Sn (space group Fd3̄m, #227), isolated Hf solute atom by ML-r2SCAN meta-GGA → ΔH_sol (elemental solute reference) 2.01 eV
glassy Se₄₇S₃₀Ge₁₅As₈ by ML-r2SCAN+D3 (remark: a learned potential made the glass) → formation energy per atom -0.08 eV/atom
Sr₁₂Zr₂Bi₃Sb₄Ir₄Pt₃ (space group P4̄m2, #115) by ML-r2SCAN meta-GGA → Drude plasma energy ħΩ_p 1.96 eV
β-Al₀.₇₅In₀.₂₅GaO₃/β-Al₁.₅Ga₀.₅O₃ interface (substrate: β-Al₀.₅In₀.₂₅Ga₁.₂₅O₃(2̄01)) by an ML model of a dielectric-dependent hybrid + spin-orbit coupling (remark: this method failed a lab check) → VBM of β-Al₀.₇₅In₀.₂₅GaO₃ relative to β-Al₁.₅Ga₀.₅O₃ 0.41 eV
cubic Au(100)/hexagonal CdSe(101̄0) by ML-r2SCAN+rVV10 with HSE06 band edges (remark: this method failed a lab check) → Schottky barrier height for electrons 0.34 eV
PdBi₂–single-layer WS₂ interface by ML-r2SCAN+rVV10 → unrelaxed work of adhesion 0.34 J m-2
InSe (space group P6₃/mmc, #194), missing selenium atom (VSe) by ML-HSE06 hybrid DFT (remark: further charges may be stable) → transition level ε(0/1-) measured from the VBM 1.21 eV
bilayer V2PdSe6 by ML-r2SCAN+rVV10 (remark: this method failed a lab check) → separation energy per unit area 0.378 J m-2